Please note that all values here are machine-learned estimates of the indicated method's results, not actual calculations or measurements. Some random noise has been added.

Estimated r2SCAN meta-GGA puts the best-site segregation energy (interface minus semiconductor interior) for one Zn atom in place of a host Si atom at the plane of contact between HfMo2 and silicon(110) (remark: an idealized interface) at about -2.1 eV.
The estimated HSE06 hybrid DFT binding energy (positive if they attract) (between neutral defects) for Na on Si's site next to interstitial F in zinc-blende SiGe (F-43m, an ordered alloy) is 1.6 eV.
Note on the Re_Si–Pd_Si pair in sinoite (disilicon dinitride oxide): complex binding energy (positive = bound) for neutral pair from neutral constituents with estimated HSE06 hybrid DFT is about 3.4 eV.
Result for the interface between molybdenum(110) and lanthanum scandate (100) containing 9.8e14 atoms/cm² of C (remark: this method failed a lab check: a work of adhesion's change between two substrates), estimated r2SCAN+rVV10 level, film-substrate work of separation (including relaxation, with the impurity remaining on the surface where it is more stable): about 1.2 J/m^2.
The predicted binding energy (positive if they attract) (between neutral defects) for a pair made of substitutional carbon on the oxygen site and substitutional vanadium on the titanium site in anatase titanium dioxide, using estimated HSE06 hybrid DFT, is 2.8 eV.
In the case of the nickel(111)/strontium molybdate (001) interface with 9.5 atoms of F per square nanometre (remark: this method failed a lab check: a work of adhesion's change between two substrates), the relaxed film-substrate work of separation from estimated r2SCAN+rVV10 is 0.7 J/m^2.
Checked the estimated HSE06 hybrid DFT binding energy Eb for neutral defects (energy cost of separating the pair) for the Pd–F complex (Pd_i–F_Ge) in zincblende SiGe (alloy with ordered site occupancy) and got 2.4 eV.
In the case of the Bi-P pair (BiO–PSi) in hafnon (HfSiO4), the binding energy (positive if they attract) (between neutral defects) from estimated HSE06 hybrid DFT is 3.52 eV.
Checked the estimated HSE06 hybrid DFT binding energy of the complex (neutral defects, positive if bound) for P on N's site next to interstitial Fe in wurtzite GaN (P63mc) and got 1.33 eV.
Estimated HSE06 hybrid DFT | a Nb-on-Si substitution neighboring a Zn-on-Si substitution in zinc-blende Si0.5Ge0.5 (ordered alloy) | binding energy Eb for neutral pair from neutral constituents (isolated defects minus complex) | 1.3 eV
Our estimated r2SCAN+rVV10 estimate of the work of separation (relaxed separated slabs minus the joined interface, per unit area, with the impurity on its preferred side) for the gold(111)-on-tungsten monoboride (112) interface carrying S at 7.8 atoms per nm² (remark: this method has passed no lab check, and failed one on pairs that react) is 0.6 J/m^2.
For tin(100)/platinum silicide (111) with 1.21 ML of B between film and substrate (remark: not checked against measurements), estimated r2SCAN meta-GGA gives the relaxed work of separation as about 1.1 J/m^2.
Estimated HSE06 hybrid DFT puts the capture energy (drop in energy on adding one neutral interstitial to the neutral cluster) for Mo at an interstitial site trapped by a vacancy decorated with two As on adjacent substitutional sites in diamond cubic elemental silicon (Fd-3m, no. 227) at 2.1 eV.
Within estimated r2SCAN meta-GGA, the interfacial work of separation for rhodium(001) bonded to tin dioxide (110) with 11.6 atoms/nm² of Cl in between (remark: not checked against measurements) comes to 0.07 J/m^2.
Applied to a pair made of a manganese atom occupying a silicon lattice site and a cobalt atom occupying a silicon lattice site (Mn_{Si}–Co_{Si}) in zinc-blende Si0.5Ge0.5 (atomically ordered alloy), estimated HSE06 hybrid DFT gives the pair binding energy (> 0 is attractive) for neutral pair from neutral constituents as 0.2 eV.
The estimated r2SCAN+rVV10 impurity-modified work of separation for thallium(0001) on TaN-terminated ε-TaN-type tantalum nitride (11-21) with 1.2e15 Al atoms per square centimetre trapped beneath the film (remark: this method has passed no lab check, and failed one on pairs that react) is about 1.24 J/m^2.
Within estimated r2SCAN+rVV10, the relaxed separation energy per unit area for zinc(0001) deposited over Cr at a coverage of 0.62 ML on rutile-type titanium dioxide (110) (remark: this method failed a lab check: a work of adhesion's change between two substrates) comes to 2.09 J/m^2.
